compound & symmetry & system & method & phonon frequency below which 90% of the heat is carried [1/cm] \\
\hline
magnesium phosphate & #14 & evaluated at temperature T = 300 K & ML-r2SCAN meta-GGA & 201 \\
lanthanum orthotellurate & #14 & evaluated at temperature T = 300 K & ML-r2SCAN meta-GGA & 141 \\
CuMg$_{2}$Sr$_{2}$P$_{3}$ & #194 & evaluated at temperature T = 300 K & ML-r2SCAN meta-GGA & 165 \\
Sr4SeSO2 & P-1 & at 300 K & ML-r2SCAN+U & 128 \\
In$_{2}$AlLa$_{3}$As$_{4}$O$_{19}$ & #9 & evaluated at temperature T = 300 K & ML-r2SCAN meta-GGA & 188 \\
Ga$_{2}$BaSe$_{2}$S$_{2}$ & #66 & evaluated at temperature T = 300 K & ML-r2SCAN+rVV10 & 116 \\
HgBa$_{2}$Te$_{3}$ & #62 & evaluated at temperature T = 300 K & ML-r2SCAN+rVV10 & 68 \\
Sr$_{3}$Sc$_{2}$Fe$_{2}$Si$_{3}$Pt$_{2}$O$_{19}$ & #6 & evaluated at temperature T = 300 K & ML-r2SCAN+U & 253 \\
Mg$_{3}$Li$_{2}$Cl$_{8}$ & #166 & evaluated at temperature T = 300 K & ML-r2SCAN+U & 150 \\
SnZnSbP & #24 & evaluated at temperature T = 300 K & ML-r2SCAN+rVV10 & 80 \\
BP3N6 & P1 & at 300 K & ML-r2SCAN meta-GGA & 282 \\
Ca3Al2WO9 & P213 & at 300 K & ML-r2SCAN meta-GGA & 203 \\
GaCu$_{2}$AsO$_{6}$ & #1 & evaluated at temperature T = 300 K & ML-r2SCAN+U & 178 \\
VFeLi$_{2}$O$_{4}$ & #119 & evaluated at temperature T = 300 K & ML-r2SCAN+U & 310 \\
K2SrV3As2O12 & P-1 & at 300 K & ML-r2SCAN+U & 285 \\
AlLi$_{4}$Ra$_{2}$GeSe$_{5}$ & #2 & evaluated at temperature T = 300 K & ML-r2SCAN+rVV10 & 97 \\